Surrogate-model predictions

[ML-predicted HSE] alpha-Al2O3 (R-3c), interstitial H next to interstitial vanadium (V, which isn't a vacancy): binding energy Eb for neutral pair from neutral constituents (energy released on pairing) = 3.2 eV
[ML-HSE06] bixbyite In2O3, Ti on In's site next to interstitial K: defect-pair binding energy for Ti_In(+1) + K_i(+1) → Ti_In–K_i(+2) = -0.19 eV